Zr$_{2}$CO$_{2}$ (space group C2/c) was studied in ML-r2SCAN+rVV10, where its average volume per atom equals 12.5 Å3/atom.
Within ML-r2SCAN with HSE06's shift, amorphous Zn77In14Sn9 oxide (remark: a learned potential made the glass; this method failed a lab check) is found to have a n at 633 nm of 2.114.
CaAg$_{2}$Sn (space group P2/c) was studied in ML-r²SCAN, where its Im ε$_{inter}$ at ħω = 1.5 eV equals 29.7.
Within ML-r²SCAN, LaAm2FeCuS7 (space group P63) is found to have a MFA critical temperature T$_{c}$ of 338 K.
Ta3Ni4In2 (space group P-3m1) was studied in ML-r²SCAN, where its unscreened Drude plasma energy equals 2.46 eV.
Within ML-HSE06, the (010) surface of NiFeF4 (space group Cmmm) (from the bulk band edges) is found to have an electron affinity of 2.76 eV.
Within ML-r2SCAN+U shifted to the HSE06 gap, Li$_{2}$CaO$_{4}$ (space group C2/c) is found to have a direct absorption onset at α = 10 μm⁻¹ of 6.24 eV.
Within ML-r2SCAN+rVV10, CdGa$_{2}$Se$_{4}$ (space group I$\bar{4}$) is found to have a cohesive energy of 3.32 eV/atom.
Within ML-r2SCAN+rVV10, Li(110) [Im$\bar{3}$m] grown on Ni$_{2}$In$_{3}$(01$\bar{1}$1) [P$\bar{3}$m1] is found to have a shortest nearest-neighbor distance across the interface of 2.51 Å.
Within ML-r²SCAN, Sn$_{3}$SbNi$_{4}$ (space group Cmmm) is found to have a product of resistivity and electron mean free path along the least favourable axis of 13.7 ×10⁻¹⁶ Ω m².
Within ML-r²SCAN, Ba2Au4AlGe3 (space group P-4m2) is found to have a lowest Drude plasma frequency of 3.82 eV.
Within ML-r²SCAN, BaMg$_{2}$Zn$_{3}$ (space group P4/mmm) is found to have a 633 nm reflectance of 71.3 %.